| compound | space group | case | functional | remark | result |
|---|---|---|---|---|---|
| CoAl(110) deposited on quartz-type SiO<sub>2</sub>(0001) | - | - | ML-r2SCAN+rVV10 with HSE06 band edges | - | electron barrier height 2.91 eV |
| amorphous As<sub>8</sub>Ge<sub>24</sub>Se<sub>37</sub>Te<sub>31</sub> | - | - | an ML model of a learned potential | - | specific mass 4.64 g/cm^3 |
| Ga<sub>3</sub>Ag<sub>4</sub>AlBa<sub>2</sub> | P-4m2 | - | ML-r2SCAN meta-GGA | - | enthalpy of formation -0.29 eV/atom |
| AlIn<sub>2</sub>AsP<sub>3</sub>H<sub>3</sub> | Cmc2<sub>1</sub> | - | ML-HSEsol | without LO-TO splitting | ω<sub>max</sub>(Γ) 2436 cm-1 |
| MnCoP | Pnma | (210) surface | ML-RPBE | - | nitrogen adsorption energy calculated with the RPBE functional 0.07 eV |
| Ni<sub>2</sub>SrSi | Pmmn | - | ML-r2SCAN meta-GGA | - | electron-phonon resistivity at 300 K 11.9 uOhm cm |
| IrRhLa<sub>6</sub> | P-31c | (0001) surface plane | ML-r2SCAN meta-GGA | - | specific surface energy 0.66 J m⁻² |
| P-4m2 InGaSb2(100) [zincblende (110)] on Ibam SiS2(100) | - | - | ML-r2SCAN+rVV10 with HSE06 band edges | - | valence band offset ΔE<sub>v</sub> (positive if lower in the substrate) 2.58 eV |